Estimates from a network trained on simulations for real and hypothetical materials (not first-principles results)

Q: What does ML-r2SCAN+rVV10 with HSE06 band edges give for BaTe$_2$ (112) [I4/mcm] with a Bi$_2$Al$_4$O$_9$ (100) [Pbam] overlayer?
A: The barrier height for electrons going from BaTe$_2$ to Bi$_2$Al$_4$O$_9$ is 0.27 eV.

Q: What does ML-r2SCAN+rVV10 with HSE06 band edges give for LiOH (001) [P4/nmm] with a Pr$_2$O$_2$Se (0001) [P-3m1] overlayer (remark: 4f levels left out)?
A: The barrier height for electrons going from LiOH to Pr$_2$O$_2$Se is -0.28 eV.

Q: What does ML-r2SCAN+rVV10 with HSE06 band edges give for a GeAsSe(001) (Pnna)/barium hexafluorostannate (10$\bar{1}$0) (R$\bar{3}$) junction?
A: The barrier height for electrons going from BaSnF$_6$ to GeAsSe is -0.60 eV.

Task: estimate the ML-r2SCAN+rVV10 with HSE06 band edges result for CaGe$_2$O$_5$ (10-1) [P-1] with a Bi$_2$O$_2$Te (101) [I4/mmm] overlayer.
Answer: barrier height for electrons going from CaGe$_2$O$_5$ to Bi$_2$O$_2$Te -1.48 eV